Estimates, from a fitted model

For each compound: ML-estimated band gap energy [eV]; ML-estimated formation enthalpy [eV/atom]; ML-estimated Debye temperature [K]
La6ZnI2N3Cl9: 3.82, -2.31, 212
AgGeAsS5: 2.29, -0.27, 228
Y0.5N0.5H3: 3.94, -0.40, 443
CuLa3Se7Sn: 1.76, -1.59, 220
Ba9V3Si3BiS24: 1.58, -1.63, 232
Mn0.9Zn0.1GeN2: 2.68, -0.41, 529
Ag0.5Ge0.5Si0.5Pt1.75S4: 1.53, -0.48, 234
Na2InCrSiS6: 2.02, -1.04, 271
Zn0.02Cd0.98S: 2.45, -0.78, 218
Ho0.3Er0.7MnO3 (Pnma): 1.31, -3.04, 446
Al0.12Ga0.38In0.5P0.95As0.05: 1.99, -0.45, 356
NaS1.94In0.06: 2.41, -0.75, 249
Rb2VCuO4: 1.95, -1.99, 266
BeGeAs2: 1.44, -0.21, 410
Cs2SnBr0.15Cl5.85: 4.51, -1.79, 131
Na3Zn2SbS6: 2.56, -0.94, 251
GeBiBrO2: 2.44, -1.30, 212
Na2Pd(MoO4)2: 1.90, -1.89, 302
Si0.04Al0.96S: 2.76, -1.12, 381
LiInCl4: 5.24, -1.59, 192
Eu1.4Nd0.6O3: 3.76, -3.54, 359
Si0.94Ge0.06O2: 8.08, -3.07, 566
Na2Eu2Ti3O10: 2.92, -3.21, 513
BiSeBr0.75Cl0.25: 1.50, -0.56, 139
CuFe0.95Mn0.05O2: 1.29, -1.34, 421
BCuP0.3As0.7O: 1.37, -0.93, 349
Na0.5GeCa0.0175Pb1.7325S4: 2.07, -0.60, 196
Na0.5Cs0.5H: 4.39, -0.28, 210
YBiAs2O8: 3.80, -2.03, 391
K0.3Na0.7S2NO4F2 (P21/c): 4.53, -1.37, 235
Tl2Nd2Sb2S9: 1.67, -0.97, 199
BeRu3S7: 0.93, -0.64, 410